Machine-learning estimates, not calculations

* rhombohedral Ti5Al2C3(0001) grown on rhombohedral magnesium cyanamide (01-12): ML-r2SCAN+rVV10 (remark: this method failed a lab check: work of separation) ideal work of separation (W_sep) 1.7 J m⁻²
* hexagonal hafnium(0001) grown on rhombohedral thallium bismuth telluride (01-12): ML-r2SCAN+rVV10 (remark: this method failed a lab check: work of separation) ideal work of separation (W_sep) 2.2 J m⁻²
* R-3m PdCoO2(01-12) on P-3m1 Ac2O3(01-11): ML-r2SCAN+rVV10 (remark: this method failed a lab check: work of separation) ideal work of separation (W_sep) 1.7 J m⁻²
* orthorhombic Cu3Al(100) grown on rhombohedral ferric oxide (0001): ML-r2SCAN+rVV10 (remark: this method failed a lab check: work of separation) ideal work of separation (W_sep) 2.3 J m⁻²
* cubic zirconium carbide (100) grown on monoclinic Zn3Mo2O9(001): ML-r2SCAN+rVV10 (remark: this method failed a lab check: work of separation) ideal work of separation (W_sep) 1.7 J m⁻²
* orthorhombic antimony trisulfide (100) grown on cubic lithium telluride (111): ML-r2SCAN+rVV10 ideal work of separation (W_sep) 0.3 J m⁻²
* tetragonal tungsten disilicide (110) grown on cubic zinc sulfide (110): ML-r2SCAN+rVV10 (remark: this method failed a lab check: work of separation) ideal work of separation (W_sep) 1.2 J m⁻²
* cubic calcium fluoride (110) grown on orthorhombic gadolinium aluminate (001): ML-r2SCAN+rVV10 ideal work of separation (W_sep) 1.5 J m⁻²
* tetragonal Nb5Te4(110) grown on tetragonal iron palladium (001): ML-r2SCAN+rVV10 ideal work of separation (W_sep) 2.2 J m⁻²
* potassium(110)/molybdenum dioxide (−101) stack: ML-r2SCAN+rVV10 (remark: this method has passed no lab check, and failed one on pairs that react) separation work 1.4 J m⁻²
* P63/mmc Zr2InN(0001) on Pbca ZnAs(010): ML-r2SCAN+rVV10 (remark: this method failed a lab check: work of separation) ideal work of separation (W_sep) 2.9 J m⁻²
* trigonal Co2AlSi2(0001) grown on tetragonal copper indium sulfide (110): ML-r2SCAN+rVV10 (remark: this method failed a lab check: work of separation) ideal work of separation (W_sep) 1.1 J m⁻²
* P42/mnm MoO2(101) on Imma BaAg2(011): ML-r2SCAN+rVV10 ideal work of separation (W_sep) 1.5 J m⁻²
* thallium(0001)/gallium nitride (11−20) stack: ML-r2SCAN+rVV10 (remark: this method failed its lab check) separation work 0.8 J m⁻²
* P42/mnm MoO2(001) on Pnma MgB4(001): ML-r2SCAN+rVV10 (remark: this method failed a lab check: work of separation) ideal work of separation (W_sep) 2.3 J m⁻²
* tetragonal indium(001) grown on cubic copper(I) chloride (100): ML-r2SCAN+rVV10 (remark: this method failed a lab check: work of separation) ideal work of separation (W_sep) 0.8 J m⁻²
* Hf(0001) on Ti5Si3(10−10) (Mn5Si3 structure): ML-r2SCAN+rVV10 (remark: this method has passed no lab check, and failed one on pairs that react) separation work 4 J m⁻²
* cubic ruthenium aluminide (111) grown on orthorhombic tantalum iridium telluride (001): ML-r2SCAN+rVV10 ideal work of separation (W_sep) 1.8 J m⁻²
* Cmcm Fe3Al2Si4(021) on Fm-3m Ag(110): ML-r2SCAN+rVV10 ideal work of separation (W_sep) 2.1 J m⁻²
* orthorhombic dinickel silicide (001) grown on cubic strontium zirconate (110): ML-r2SCAN+rVV10 (remark: this method failed a lab check: work of separation) ideal work of separation (W_sep) 1.6 J m⁻²
* tetragonal TaNi2(110) grown on cubic cadmium telluride (111)A: ML-r2SCAN+rVV10 (remark: this method failed a lab check: work of separation) ideal work of separation (W_sep) 1.7 J m⁻²
* hexagonal hafnium(10-10) grown on cubic cadmium selenide (100): ML-r2SCAN+rVV10 (remark: this method failed a lab check: work of separation) ideal work of separation (W_sep) 2.6 J m⁻²
* aluminum(111)/Sn-ended strontium stannate (010) stack: ML-r2SCAN+rVV10 (remark: this method failed a lab check: a work of adhesion's change between two substrates) separation work 2 J m⁻²
* cubic PaAs(100) grown on orthorhombic copper germanium telluride (010): ML-r2SCAN+rVV10 ideal work of separation (W_sep) 0.9 J m⁻²